# Surrogate-model predictions for known or invented materials (not simulated directly)

SnZnNa2O4 (I-42m), migration of the Zn interstitial, ion charge: 1, path: the easiest
functional: ML-HSE06 on a learned potential's paths
migration barrier: 0.64 eV

La2AlVO6 (P21/c), Al migration by the interstitial mechanism, charge: 2, path: the easiest
functional: ML-r²SCAN on a learned potential's paths
migration barrier: 0.88 eV

CaAs2F12 (P-1), migration of the Ca interstitial, ion charge: 2, path: the easiest
functional: ML-r²SCAN+rVV10 on a learned potential's paths
migration barrier: 1.41 eV

Ti4Sr3BaO12 (I4mm), Vac_O migration, ion charge: -2, path: the easiest
functional: ML-HSE06 on a learned potential's paths
migration barrier: 0.50 eV

Mg4YLa5 (P4/mmm), migration of the La interstitial, path: the easiest
functional: ML-r²SCAN on a learned potential's paths
migration barrier: 0.25 eV

Mo2CeO8 (P4/nmm), Vac_Mo migration, ion charge: 2, path: the easiest
functional: ML-HSE06 on a learned potential's paths
migration barrier: 2.04 eV

ScPO4 (C2/m), Vac_O migration, ion charge: -2, path: the easiest
functional: ML-r²SCAN on a learned potential's paths
migration barrier: 0.71 eV

SnAg2Se3 (Cc), Vac_Ag migration, ion charge: 1, path: the easiest
functional: ML-r²SCAN+rVV10 on a learned potential's paths
migration barrier: 0.31 eV

CoSi2 (Cmcm), migration of the Si interstitial, path: the easiest
functional: ML-r²SCAN on a learned potential's paths
migration barrier: 1.02 eV

Zn20Te5S9O6 (P1), Vac_S migration, ion charge: -2, path: the easiest
functional: ML-HSE06 on a learned potential's paths
migration barrier: 1.49 eV

CdLi2GeSe4 (Pmn2_1), migration of the Li interstitial, ion charge: 1, path: the easiest
functional: ML-r²SCAN on a learned potential's paths
migration barrier: 0.38 eV

NiBaO2 (Cmcm), migration of the O interstitial, ion charge: -2, path: the easiest
functional: ML-HSE06 on a learned potential's paths
migration barrier: 1.43 eV